Machine-learning estimates for known or invented materials (not first-principles results).

With ML-r²SCAN+rVV10 with HSE06 band edges, we obtain for LaCuO2(01-12) with a WN(0001) overlayer (remark: this method failed a lab check) an n-type barrier height of 1.51 eV. Calculations on Sc6Os6SnGa16 in No. 225 with ML-r2SCAN yield a bulk modulus B0 of 139 GPa. Calculations on Mg3Ga4O9 in C2/m with ML-HSE06 yield a predicted band-gap energy of 4.51 eV. Calculations on the (010) surface of NSbS in P21/c (from the bulk band edges) with ML-r2SCAN yield an ionization potential (IP) of 5.48 eV. With ML-HSE06, we obtain for CuMnSnSe4 in No. 74 a predicted band-gap energy of 0.00 eV. With ML-r²SCAN with HSE06 band edges, we obtain for a Ti(Mg) center in Sr2Mg2Nb2O9 in No. 148 (remark: further charges may be stable) a (+/0) level relative to the valence band maximum of 4.50 eV. Calculations on SnGeIr6O16 in Cm with ML-r2SCAN yield a formation energy from the elements of -1.07 eV/atom. Calculations on ZnGa3GeP5 in C2221 (temperature: 300) with ML-r2SCAN yield an average lattice thermal conductivity κL at 300 K without isotope scattering (Boltzmann transport equation, r2SCAN) of 58 W/(m K). With ML-r²SCAN+rVV10, we obtain for a Sc(0001) coating on orthorhombic perovskite-structured LaScO3(001) (remark: this method failed a lab check) a work of separation W_sep of 2.13 J m⁻². Calculations on amorphous Sb46Sn14Te40 with ML-r²SCAN+rVV10 (remark: a learned potential made the glass) yield a formation energy relative to the pure elements of 0.01 eV/atom. With ML-PBEsol, we obtain for NaCaSi4 in No. 166 a modulus of elasticity in shear of 29.5 GPa. Calculations on Li5Pb3AuI12 in No. 6 with ML-r2SCAN yield a predicted band-gap energy of 2.29 eV.